| Compound | Symmetry | System | Method | Remark | Result |
|---|---|---|---|---|---|
| rhombohedral Mg₄IrAu₂ | R3̄m | - | ML-r²SCAN | - | ωp 4.92 eV |
| cubic Ti₂MnFe | Fm3̄m | diffusion of interstitial Fe, path: the easiest | ML-r2SCAN on a learned potential's paths | - | migration barrier 0.48 eV |
| monoclinic GeW₁₇Se₃₆ | Cm | - | ML-r2SCAN+rVV10 | - | bulk modulus K 50.3 GPa |
| hexagonal Cs₄Ce₄Hg₃GeS₁₂ | P6̄m2 | - | ML-r²SCAN | - | bulk modulus K 28.2 GPa |
| Cd₀.₈₇₅Mg₀.₁₂₅S₀.₅Se₀.₅/InAlAs (In content 68.75%) interface (substrate: ZnTe(001)) | - | - | ML-HSE06 + spin-orbit coupling | this method failed a lab check | barrier height for electrons going from Cd₀.₈₇₅Mg₀.₁₂₅S₀.₅Se₀.₅ to In₀.₆₈₇₅Al₀.₃₁₂₅As 0.02 eV |
| orthorhombic Mg₂ZnF₆ | Cmmm | - | ML-r²SCAN | - | hole eff. mass 4.3 m0 |
| monoclinic SiSbP | Cc | - | ML-HSE | - | predicted VBM–CBM gap 0.97 eV |
| (012) triclinic La₅AlCu₈Ni₂ surface | P1 | - | ML-r²SCAN | - | vacuum work function 3.03 eV |
| FeTiN2 | Fd-3m | (211) surface | an ML model of the study of adsorption in HSE06+D4 (starting from r2SCAN's structures) | - | HSE06-D4 Ead of O -0.56 eV |
| melt-quenched amorphous B₀.₅₁Hf₀.₄₁Si₀.₀₈Ox | - | - | ML-r²SCAN | a learned potential made the glass | static k value 9.0 |
| tetragonal Pt₂Cu₅Au | I4/mmm | - | ML-r²SCAN | - | predicted VBM–CBM gap 0.00 eV |
| LiSr2Al2 | P4/mbm | - | ML-r²SCAN | - | shear elastic modulus 15.4 GPa |
| CaHfO3/SrSnO3 on PrScO3(001) | - | - | an ML model of a dielectric-dependent hybrid + spin-orbit coupling | this method failed a lab check | barrier height for holes going from CaHfO₃ to SrSnO₃ 0.28 eV |
| triclinic NiWSiO₆ | P1̄ | - | ML-r2SCAN+U | - | predicted VBM–CBM gap 3.08 eV |
| triclinic ZrMn₆Sn₄Ge₂ | P1 | - | ML-r²SCAN | - | predicted VBM–CBM gap 0.00 eV |
| InAsP (P content 81.25%)/In₀.₆₈₇₅Al₀.₃₁₂₅As₀.₆₂₅P₀.₃₇₅ interface (substrate: In₀.₂₅Ga₀.₇₅As(110)) | - | - | ML-HSE06 + spin-orbit coupling | this method failed a lab check | barrier height for electrons going from InAs₀.₁₈₇₅P₀.₈₁₂₅ to In₀.₆₈₇₅Al₀.₃₁₂₅As₀.₆₂₅P₀.₃₇₅ 0.22 eV |